Within ML-r2SCAN, Y20Al2Zn15Ni3 [Imm2] is found to have a K/G of 1.8.